Estimates for ideal, clean interfaces

At the estimated r²SCAN+rVV10 level, rhombohedral LaSb5O12(10-14) with an orthorhombic dinickel silicide (100) overlayer (remark: this method failed a lab check: work of separation) shows a W_sep of 1.8 J/m^2.
According to estimated r²SCAN+rVV10, rhombohedral lanthanum aluminate (11-20) with a monoclinic Cu6Sn5(001) overlayer (remark: this method failed a lab check: work of separation) has a W_sep of 0.99 J/m^2.